At the ML-r2SCAN+U level, the (10-10) surface of Mn2Cr5TlO12 (space group P-3m1) shows a VBM depth below vacuum of 5.04 eV.

According to ML-r2SCAN, the (010) surface of K2Ba3Sr6Sn3O19 (space group P-1) has a VBM depth below vacuum of 3.47 eV.

At the ML-r2SCAN+U level, the (10-10) surface of WO3 (space group P63/m) shows a VBM depth below vacuum of 8.82 eV.

According to ML-r2SCAN, the (201) surface plane of monoclinic K₄O₄Th (space group C2/m) has a VBM depth below vacuum of 2.09 eV.

At the ML-r2SCAN level, the (120) surface of OsSiSe (space group Pmn21) shows a VBM depth below vacuum of 4.96 eV.

At the ML-r2SCAN level, the (110) surface plane of tetragonal PoTeZn₂ (space group I4̄2d) shows a VBM depth below vacuum of 5.13 eV.

According to ML-r2SCAN+rVV10, the (011̄) surface plane of triclinic Hg₃O₆V₂ (space group P1̄) has a VBM depth below vacuum of 6.89 eV.

At the ML-r2SCAN+U level, the (121) surface of BaMnO3 (space group Pnma) shows a VBM depth below vacuum of 5.32 eV.